Surrogate-model predictions

crystal; method; remark; result
hexagonal Pt2B(0001) grown on rhombohedral PtTe(0001); ML-estimated r²SCAN+rVV10; -; interface separation energy 1.99 J/m2
cubic YPt3(100) grown on tetragonal Hf2Si(211); ML-estimated r²SCAN+rVV10; -; interface separation energy 5.03 J/m2
R-3m NaYS2(0001) on P-3m1 Nd2O2S(0001); ML-estimated r²SCAN+rVV10; -; interface separation energy 0.6 J/m2
tetragonal Hf2Ge(112) grown on monoclinic Ta2O5(100); ML-estimated r²SCAN+rVV10; this method failed a lab check: work of separation; interface separation energy 2.24 J/m2
I4/mmm In(001) on Pca21 ZrO2(100); ML-estimated r²SCAN+rVV10; this method failed a lab check: work of separation; interface separation energy 0.42 J/m2
α-Al(111) grown on tetragonal Ba3In2O6(001); ML-estimated r²SCAN+rVV10; this method failed a lab check: work of separation; interface separation energy 1.47 J/m2
CsCl-type ThTe(110) grown on hexagonal Zr5Si3(10-10); ML-estimated r²SCAN+rVV10; -; interface separation energy 2.63 J/m2
rhombohedral CuGaO2(01-12) grown on cubic Rb2Te(110); ML-estimated r²SCAN+rVV10; -; interface separation energy 0.71 J/m2
cubic FeNi3(100) grown on trigonal SrMg2N2(10-11); ML-estimated r²SCAN+rVV10; this method failed a lab check: work of separation; interface separation energy 1.21 J/m2
cubic Mg2Sn(111) grown on rhombohedral In6WO12(0001); ML-estimated r²SCAN+rVV10; -; interface separation energy 1.08 J/m2
antifluorite Ir2P(110) grown on orthorhombic LaAsTe(001); ML-estimated r²SCAN+rVV10; this method failed a lab check: work of separation; interface separation energy 1.69 J/m2
antifluorite Ir2P(110) grown on trigonal Ni2In3(01-11); ML-estimated r²SCAN+rVV10; -; interface separation energy 2.65 J/m2
Pm-3m SrHg(100) on Fd-3m HfW2(100); ML-estimated r²SCAN+rVV10; -; interface separation energy 2.83 J/m2
Pmmn Ag3Sn(100) on Pm-3m LaPb3(111); ML-estimated r²SCAN+rVV10; -; interface separation energy 1.41 J/m2
orthorhombic BaAg2(011) grown on orthorhombic Mg2SiO4(100); ML-estimated r²SCAN+rVV10; this method failed a lab check: work of separation; interface separation energy 1.36 J/m2
wurtzite-stannite Cu2MgSiSe4(110) grown on tetragonal BaTe2(112); ML-estimated r²SCAN+rVV10; -; interface separation energy 0.63 J/m2
α2-Ti3Al(0001) grown on orthorhombic SrZnO2(001); ML-estimated r²SCAN+rVV10; this method failed a lab check: work of separation; interface separation energy 3.58 J/m2
tetragonal Sn(101) grown on orthorhombic KO(110); ML-estimated r²SCAN+rVV10; this method failed a lab check: work of separation; interface separation energy 0.62 J/m2
tetragonal MnIr(112) grown on rhombohedral BiAlO3(11-20); ML-estimated r²SCAN+rVV10; this method failed a lab check: work of separation; interface separation energy 2.52 J/m2
cubic Rb2S(110) grown on orthorhombic Rh2O3(100); ML-estimated r²SCAN+rVV10; -; interface separation energy 0.9 J/m2
L12 VIr3(111) grown on rhombohedral In6WO12(0001); ML-estimated r²SCAN+rVV10; this method failed a lab check: work of separation; interface separation energy 1.73 J/m2
Pt(111) on BeO(10−10) (wurtzite structure); ML-estimated r²SCAN+rVV10; this method failed a lab check: a work of adhesion's change between two substrates; work of interfacial separation per unit area 0.81 J/m2
CoAl(110) deposited on Ga2O3(0001) (corundum type); ML-estimated r²SCAN+rVV10; this method failed a lab check: a work of adhesion's change between two substrates; work of interfacial separation per unit area 1.34 J/m2
P63/mmc Zn(10-10) on Pnma MoGe2(001); ML-estimated r²SCAN+rVV10; -; interface separation energy 2.72 J/m2
Tl(0001) on B-ended AlB2(0001) (aluminium diboride structure); ML-estimated r²SCAN+rVV10; this method has passed no lab check, and failed one on pairs that react; work of interfacial separation per unit area 1.31 J/m2
Cmcm YGe(010) on Pnma SrHfO3(010); ML-estimated r²SCAN+rVV10; this method failed a lab check: work of separation; interface separation energy 2.41 J/m2
rhombohedral NaYS2(10-11) grown on hexagonal Nd2O3(01-11); ML-estimated r²SCAN+rVV10; -; interface separation energy 1.08 J/m2
hexagonal Hf(10-10) grown on tetragonal TaO2(100); ML-estimated r²SCAN+rVV10; -; interface separation energy 3.64 J/m2
orthorhombic Pt2Ge3(100) grown on tetragonal Bi2O2Te(103); ML-estimated r²SCAN+rVV10; this method failed a lab check: work of separation; interface separation energy 1.44 J/m2
W(110) deposited on wurtzite-type GaN(11−20); ML-estimated r²SCAN+rVV10; this method failed its lab check; work of interfacial separation per unit area 3.13 J/m2
hcp Tl(0001) grown on hexagonal SrAs(10-10); ML-estimated r²SCAN+rVV10; this method failed a lab check: work of separation; interface separation energy 0.92 J/m2
Fm-3m LiF(100) on Fm-3m Li3Sb(100); ML-estimated r²SCAN+rVV10; -; interface separation energy 0.46 J/m2